A fitted model's guesses for known or invented materials (not calculations).

| crystal | space group | theory | remark | result |
|---|---|---|---|---|
| Cu12Ag3Pb4 | I-43d | ML-r²SCAN | - | enthalpy of formation 0.11 eV atom⁻¹ |
| C7H4N2O2Se(102) surface | P2_1 | ML-r2SCAN+U | - | VBM depth below vacuum 5.81 eV |
| amorphous B41Si38Al21 oxide | - | ML-r2SCAN+rVV10 | a learned potential made the glass | volumetric mass density 2.14 g/cm^3 |
| Sc2Ti3N6 | R-3c | ML-HSEsol | - | enthalpy of formation -1.72 eV atom⁻¹ |